Approximate values from a learned model for possibly hypothetical materials

[ML-r²SCAN] YRhIrB2 in I-4m2, Ir and Rh on each other's sites, charge: 0: energy to exchange two nearby atoms = 0.03 eV
[ML-r2SCAN+rVV10] bilayer AlI3 (remark: this method failed a lab check): work of separation = 0.166 J/m²